Surrogate-model predictions

| Formula | Functional | Work of separation (WoS) [J/m^2] |
|---|---|---|
| IrO₂(110)/TiRu(110) | estimated r2SCAN+rVV10 | 5.07 |
| P63/mmc Li3P(0001) on P-3m1 MgO2H2(0001) | estimated r2SCAN+rVV10 | 0.6 |